formula	symmetry	functional	remark	estimated band gap Eg [eV]
Cu2CrTa2S6 (copper chromium tantalum sulfide)	No. 12	ML-HSE06	-	0.05
MnGa(AsO4)2	No. 18	ML-HSE06	-	3.09
NaNdTi2O6	Pmc21	ML-HSE06	4f levels left out	4.30
Hg8Mg3OsTe8S4	Cm	ML-HSE06	-	0.27